CaScPt2Ga4 (Amm2, No. 38); ML-r²SCAN; permittivity at 633 nm (ε2) 19
ordered Mg0.2Zn0.8Zr (P4/mmm, No. 123); ML-r²SCAN; permittivity at 633 nm (ε2) 27
PtMo6O8 (R-3); ML-r²SCAN; permittivity at 633 nm (ε2) 11
ReBe2 (Fd-3m, No. 227); ML-r²SCAN; permittivity at 633 nm (ε2) 27
Ta3AlN (Cmcm); ML-r²SCAN; permittivity at 633 nm (ε2) 24
Ti2FeReSi12W2 (C222); ML-r²SCAN; permittivity at 633 nm (ε2) 19
HfPdAuGa (F-43m, No. 216); ML-r²SCAN; permittivity at 633 nm (ε2) 17
ScHf5Zn4 (P4/mmm, No. 123); ML-r²SCAN; permittivity at 633 nm (ε2) 26
NiAs-type IrSb; ML-r²SCAN; permittivity at 633 nm (ε2) 14
SrRhPd2Ga4 (R-3m, No. 166); ML-r²SCAN; permittivity at 633 nm (ε2) 14
Ra4RhI4 (C2/m, No. 12); ML-r2SCAN+rVV10; permittivity at 633 nm (ε2) 2
Y2Pd3ScP4 (R-3m, No. 166); ML-r²SCAN; permittivity at 633 nm (ε2) 13